Estimated by a model fitted to DFT

With ML-predicted HSE06 hybrid DFT, we obtain for the (Lu$_\text{Al}$–P$_\text{La}$) defect complex in rhombohedral lanthanum aluminate [R$\bar{3}$c, No. 167] a binding energy E$_{b}$ for (Lu$_\text{Al}$–P$_\text{La}$)[0] from Lu$_\text{Al}$[0] + P$_\text{La}$[0] (positive means attraction) of 0.53 eV.
With ML-predicted HSE06 hybrid DFT, we obtain for the (Cl$_\text{As}$–Nb$_\text{Al}$) defect complex in zinc-blende aluminum arsenide a binding energy E$_{b}$ for (Cl$_\text{As}$–Nb$_\text{Al}$)[-1] from Cl$_\text{As}$[0] + Nb$_\text{Al}$[-1] (positive means attraction) of 1.01 eV.
With surrogate HSE06 hybrid DFT, we obtain for the (B$_\text{Si}$–Br$_\text{O}$) defect complex in alpha-quartz silica [P3$_{2}$21, No. 154] a binding energy E$_{b}$ for (B$_\text{Si}$–Br$_\text{O}$)[0] from B$_\text{Si}$[-1] + Br$_\text{O}$[+1] (positive means attraction) of 2.66 eV.
With surrogate HSE06 hybrid DFT, we obtain for the (Cl$_\text{C}$–K$_\text{i}$) defect complex in β-silicon carbide a binding energy E$_{b}$ for Fermi level in the middle of the gap (positive means attraction) of -0.98 eV.
Calculations on interstitial Co next to interstitial K in diamond cubic Si [Fd-3m] with estimated HSE06 hybrid DFT yield a binding energy E$_{b}$ for neutral defects (positive means attraction) of 0.2 eV.
With ML-estimated HSE06 hybrid DFT, we obtain for the (Sr$_\text{Mo}$–H$_\text{i}$) defect complex in molybdenite (molybdenum disulfide) [P6$_{3}$/mmc, No. 194] a binding energy E$_{b}$ for (Sr$_\text{Mo}$–H$_\text{i}$)[0] from Sr$_\text{Mo}$[-1] + H$_\text{i}$[+1] (positive means attraction) of 1.12 eV.
Calculations on the (P$_\text{Hf}$–Sc$_\text{Hf}$) defect complex in monoclinic hafnium oxide [P2$_{1}$/c, No. 14] with ML-HSE06 hybrid DFT yield a binding energy E$_{b}$ for neutral defects (positive means attraction) of 4.1 eV.
With ML-HSE06 hybrid DFT, we obtain for the (Zn$_\text{Ge}$–Zn$_\text{Ge}$) defect complex in α-germanium a binding energy E$_{b}$ for (Zn$_\text{Ge}$–Zn$_\text{Ge}$)[-4] from Zn$_\text{Ge}$[-2] + Zn$_\text{Ge}$[-2] (positive means attraction) of -1.45 eV.
Calculations on the (B$_\text{Ga}$–C$_\text{i}$) defect complex in zinc-blende gallium arsenide with ML-HSE06 hybrid DFT yield a binding energy E$_{b}$ for (B$_\text{Ga}$–C$_\text{i}$)[+2] from B$_\text{Ga}$[0] + C$_\text{i}$[+2] (positive means attraction) of 0.93 eV.
With estimated HSE06 hybrid DFT, we obtain for O on N's site next to Zr on Ga's site in wurtzite GaN [P63mc] a binding energy E$_{b}$ for (O$_\text{N}$–Zr$_\text{Ga}$)[+2] from O$_\text{N}$[+1] + Zr$_\text{Ga}$[+1] (positive means attraction) of -0.49 eV.
Calculations on Se on C's site next to interstitial N in C [Fd-3m] with estimated HSE06 hybrid DFT yield a binding energy E$_{b}$ for neutral defects (positive means attraction) of 2.7 eV.
With estimated HSE06 hybrid DFT, we obtain for N on O's site next to a vacancy of Cu in Cu2O [Pn-3m] a binding energy E$_{b}$ for Fermi level at the valence band maximum (positive means attraction) of 1.54 eV.
Calculations on the (Cd$_\text{W}$–Nb$_\text{W}$) defect complex in 2H-tungsten disulfide with ML-estimated HSE06 hybrid DFT yield a binding energy E$_{b}$ for (Cd$_\text{W}$–Nb$_\text{W}$)[-3] from Cd$_\text{W}$[-2] + Nb$_\text{W}$[-1] (positive means attraction) of -1.08 eV.
With ML-predicted HSE06 hybrid DFT, we obtain for Ge on Sc's site next to Hf on Sc's site in cubic Sc2O3 [Ia-3] a binding energy E$_{b}$ for Fermi level in the middle of the gap (positive means attraction) of -0.08 eV.
Calculations on the (La$_\text{Ga}$–Si$_\text{Zn}$) defect complex in IGZO [P2/m, No. 10] (ordered mixed crystal) with ML-estimated HSE06 hybrid DFT yield a binding energy E$_{b}$ for (La$_\text{Ga}$–Si$_\text{Zn}$)[+2] from La$_\text{Ga}$[0] + Si$_\text{Zn}$[+2] (positive means attraction) of 0.21 eV.
With surrogate HSE06 hybrid DFT, we obtain for the (Ba$_\text{Sn}$–V$_\text{O}$) defect complex in α-tin monoxide [P4/nmm, No. 129] a binding energy E$_{b}$ for Fermi level in the middle of the gap (positive means attraction) of 0.3 eV.
Calculations on the (B$_\text{Si}$–V$_\text{Si}$) defect complex in beta-silicon nitride [P6$_{3}$/m, No. 176] with ML-estimated HSE06 hybrid DFT yield a binding energy E$_{b}$ for (B$_\text{Si}$–V$_\text{Si}$)[-4] from B$_\text{Si}$[-1] + V$_\text{Si}$[-3] (positive means attraction) of -1.02 eV.
Calculations on the (Ag$_\text{Zn}$–Cu$_\text{Zn}$) defect complex in wurtzite zinc oxide with ML-estimated HSE06 hybrid DFT yield a binding energy E$_{b}$ for (Ag$_\text{Zn}$–Cu$_\text{Zn}$)[+1] from Ag$_\text{Zn}$[+1] + Cu$_\text{Zn}$[0] (positive means attraction) of 0.25 eV.
With estimated HSE06 hybrid DFT, we obtain for the (W$_\text{Zr}$–Y$_\text{Zr}$) defect complex in monoclinic zirconia a binding energy E$_{b}$ for (W$_\text{Zr}$–Y$_\text{Zr}$)[0] from W$_\text{Zr}$[+1] + Y$_\text{Zr}$[-1] (positive means attraction) of 0.34 eV.
Calculations on the (Li$_\text{Al}$–Ta$_\text{Al}$) defect complex in θ-alumina [C2/m, No. 12] with ML-estimated HSE06 hybrid DFT yield a binding energy E$_{b}$ for Fermi level at the valence band maximum (positive means attraction) of -0.09 eV.
With ML-estimated HSE06 hybrid DFT, we obtain for Ge on Ga's site next to interstitial C in zinc-blende GaSb [F-43m] a binding energy E$_{b}$ for (Ge$_\text{Ga}$–C$_\text{i}$)[-1] from Ge$_\text{Ga}$[+1] + C$_\text{i}$[-2] (positive means attraction) of 0.84 eV.
Calculations on Hf on Sn's site next to interstitial Cu in rutile SnO2 [P42/mnm] with ML-HSE06 hybrid DFT yield a binding energy E$_{b}$ for (Hf$_\text{Sn}$–Cu$_\text{i}$)[+1] from Hf$_\text{Sn}$[0] + Cu$_\text{i}$[+1] (positive means attraction) of 0.29 eV.
Calculations on Ge on Al's site next to interstitial O in wurtzite AlN [P63mc] with ML-estimated HSE06 hybrid DFT yield a binding energy E$_{b}$ for Fermi level at the valence band maximum (positive means attraction) of -0.49 eV.
Calculations on the (Re$_\text{In}$–Mn$_\text{i}$) defect complex in bixbyite indium oxide [Ia$\bar{3}$, No. 206] with estimated HSE06 hybrid DFT yield a binding energy E$_{b}$ for (Re$_\text{In}$–Mn$_\text{i}$)[+6] from Re$_\text{In}$[+4] + Mn$_\text{i}$[+2] (positive means attraction) of -2.39 eV.